InFeCo6 (P4/mmm) by ML-r2SCAN -> plasma frequency 5.81 eV
BTaO4(011) slab (P2/c), from the bulk band edges by ML-r2SCAN -> ionization energy 7.55 eV
F-43m GaAs(110) with a P4/mbm Mo3B2(100) overlayer by ML-r2SCAN+rVV10 with HSE06 band edges (remark: this method failed a lab check) -> electron barrier 0.69 eV
LiMgIn2SbP2 (Fddd), 300 K by ML-r2SCAN -> isotopically pure lattice thermal conductivity 2.09 W/(m K)
intermetallic Au2Be (I4/mmm) by ML-r2SCAN -> shear modulus 29.6 GPa
CsRbSmYS4 (Pmma) by ML-r2SCAN -> static dielectric constant 11.9
intermetallic TaAg (Cmcm) by ML-r2SCAN -> estimated band gap 0.00 eV
silicon aluminum yttrium oxide glass (Al/(Si+Al+Y) = 0.34, Y/(Si+Al+Y) = 0.1) by ML-r2SCAN (remark: a learned potential made the glass) -> formation energy -3.06 eV/atom
Pd13Tl3 (Pmm2) by ML-r2SCAN -> plasma frequency 3.55 eV
YSiTaON glass (20.7 at.% Y, 13.6 at.% Si, 5.6 at.% Ta, 36.1 at.% O and 24.1 at.% N) by ML-HSE06 (remark: a learned potential made the glass) -> estimated gap with tail states 3.82 eV
Bi in the Ta matrix (T = 900 K) by ML-r2SCAN -> free energy of segregation to grain boundaries -0.69 eV
barium lead selenide (BaPbSe2) (C2/c) by ML-r2SCAN+rVV10 -> estimated band gap 1.88 eV
silicon aluminum boron oxide glass (Al/(Si+Al+B) = 0.26, B/(Si+Al+B) = 0.15) by ML-r2SCAN with HSE06's shift (remark: a learned potential made the glass; this method failed a lab check) -> estimated Tauc gap 6.95 eV
monolayer ZrS3/Pb(111) interface by ML-r2SCAN+rVV10 -> unrelaxed work of separation 0.42 J/m²
zirconium tin carbide (Zr7Sn2C6) (P-3m1), (01-11) facet by ML-r2SCAN -> adsorption energy of OH by r2SCAN -1.73 eV
amorphous Sb43Ta33Y24 oxynitride with 40% N by an ML model of a learned potential -> density 6.09 g/cm³